Surrogate-model predictions for real and hypothetical materials.

When Bi₂La₄AsS₃ [P1̄] is calculated with ML-r2SCAN+rVV10, the Drude plasma energy ħΩ_p is 2.98 eV. When the Ca-Sc-Ga compound CaSc₁₄Ga [P6̄m2] is calculated with ML-DFT-r2SCAN, the Drude plasma energy ħΩ_p is 1.51 eV. When the Zr-Ti-Zn-In compound Zr₁₅Ti₄Zn₅In₁₂ [Imm2] is calculated with ML-DFT-r2SCAN, the Drude plasma energy ħΩ_p is 1.63 eV. When Co16Mo15Ru24W5 [Fddd] is calculated with ML-DFT-r2SCAN, the Drude plasma energy ħΩ_p is 2.74 eV. When the Y-Ti-Co compound YTi₂Co₉ [P4/mmm] is calculated with ML-DFT-r2SCAN, the Drude plasma energy ħΩ_p is 3.35 eV. We ran ML-DFT-r2SCAN on Pt₂GaCdAl₈Ba₅ [Cmce] and found that its Drude plasma energy ħΩ_p is 2.12 eV. We ran ML-DFT-r2SCAN on indium bismuth arsenide (In₄BiAs₃) [I4̄2m] and found that its Drude plasma energy ħΩ_p is 0.63 eV. When the Mg-Ti-Fe compound Mg₃TiFe₂ [Fd3̄m] is calculated with ML-DFT-r2SCAN, the r2SCAN plasma frequency is 2.36 eV. We ran ML-r2SCAN, from the Fermi surface on yttrium boride (YB₂) [R3̄m] and found that its mean free-carrier plasma frequency ωpl is 4.94 eV. We ran ML-DFT-r2SCAN on Y2Mg3Zn2 [C2/m] and found that its Drude plasma energy ħΩ_p is 3.89 eV. We ran ML-r2SCAN+rVV10 on Zr6Sc3Ni8Sn4 [R-3m] and found that its Drude plasma energy ħΩ_p is 1.93 eV. When Sn4Te3S [R-3m] is calculated with ML-r2SCAN+rVV10, the Drude plasma energy ħΩ_p is 0.83 eV.